Rough figures, taken from calculations and perturbed at random

* monoclinic HfO2 in P21/c, Si_Hf–Y_Hf complex: approximate DFT-HSE06 transition level below conduction band (0/-1) 4.45 eV